Machine-learning estimates, not calculations

Q: What does estimated hybrid DFT (HSE06) give for a pair made of a boron atom occupying a hafnium lattice site and a sulfur atom occupying an oxygen lattice site in monoclinic hafnium oxide (space group No. 14)?
A: The E_bind for B_Hf[−] + S_O[6+] → (B_Hf-S_O)[5+] (energy released on pairing) is 5.04 eV.

Task: estimate the ML-hybrid DFT (HSE06) result for Sb on Si's site next to interstitial Be in 4H-SiC (space group P63mc).
Answer: E_bind for neutral pair from neutral constituents (energy released on pairing) 0.27 eV

Task: estimate the ML-hybrid DFT (HSE06) result for Lu on Hf's site next to Mn on Hf's site in HfZrO4 (space group Pc) (an ordered alloy).
Answer: E_bind for Lu_Hf[−] + Mn_Hf[0] → (Lu_Hf-Mn_Hf)[−] (energy released on pairing) 0.06 eV

Q: What does ML-DFT (r2SCAN) give for Ru_i migration in orthorhombic disilicon dinitride oxide (singly positive)?
A: The migration barrier is 0.62 eV.

Q: What does estimated hybrid DFT (HSE06) give for a pair made of a hafnium-on-silicon antisite defect and a scandium atom occupying a silicon lattice site in hafnium silicate (HfSiO4) (space group No. 141)?
A: The E_bind for Hf_Si[0] + Sc_Si[+] → (Hf_Si-Sc_Si)[+] (energy released on pairing) is 0.47 eV.

Task: estimate the ML-hybrid DFT (HSE06) result for a pair made of a selenium atom occupying an arsenic lattice site and an arsenic vacancy in gallium arsenide (GaAs).
Answer: E_bind for neutral pair from neutral constituents (energy released on pairing) 1.3 eV

Q: What does ML-DFT (r2SCAN) give for the calcium–vacancy pair moving on the nickel sublattice in nickel (Ni)?
A: The migration barrier is 1.48 eV.

Task: estimate the estimated hybrid DFT (HSE06) result for a pair made of a nitrogen atom occupying an oxygen lattice site and a chlorine interstitial defect in magnesium oxide (MgO) (remark: shallow levels aren't counted).
Answer: transition level ε(−/2−) measured from the VBM 4.93 eV

Task: estimate the ML-hybrid DFT (HSE06) result for Nb_i migration in garnet YAG (net charge +5).
Answer: migration barrier 1.66 eV

Task: estimate the surrogate hybrid DFT (HSE06) result for the sulfur–vacancy pair moving on the oxygen sublattice in bixbyite scandium oxide (doubly negative).
Answer: migration barrier 3.38 eV

Q: What does ML-predicted hybrid DFT (HSE06) give for a pair made of an oxygen atom occupying a sulfur lattice site and a tungsten self-interstitial in tungstenite (tungsten disulfide) (space group No. 194) (remark: shallow levels aren't counted)?
A: The transition level ε(2+/+) measured from the VBM is 0.71 eV.

Task: estimate the surrogate hybrid DFT (HSE06) result for Ge on La's site next to Sn on Al's site in rhombohedral LaAlO3 (space group R-3c).
Answer: E_bind for Fermi energy at the valence band edge (energy released on pairing) 0.16 eV

Task: estimate the surrogate DFT (r2SCAN) result for Cu_i migration in zinc-blende boron arsenide (doubly positive).
Answer: migration barrier 1.14 eV

Q: What does surrogate hybrid DFT (HSE06) give for a pair made of a nitrogen vacancy and an iron interstitial defect in aluminum nitride (AlN)?
A: The E_bind for V_N[2+] + Fe_i[2+] → (V_N-Fe_i)[4+] (energy released on pairing) is -1.21 eV.

Task: estimate the ML-DFT (r2SCAN) result for the silicon–vacancy pair moving on the tellurium sublattice in zinc telluride (ZnTe) (net charge 0).
Answer: migration barrier 1.6 eV

Task: estimate the estimated hybrid DFT (HSE06) result for Li on Si's site next to interstitial Na in β-Si3N4 (space group P63/m) (remark: shallow levels aren't counted).
Answer: transition level ε(−/2−) measured from the VBM 1.68 eV